Estimates, from a fitted model

For each compound: ML-estimated thermal conductivity [W/(m K)]; ML-estimated highest zone-centre phonon frequency [cm-1]
Zr₃SiO₈ | 5.0 860
Ba₀.₉Cu₀.₁P₂ | 1.39 470
IrMnSrO₆ | 5.0 700
Rb2BaBF7 | 0.90 880
Ia3̄d Al₅Se₁₂Yb₃ | 1.48 380
TbN₃ | 7.0 1900
V₂FeTm₆ | 1.39 220
Li₂BaW₂O₈ | 1.62 930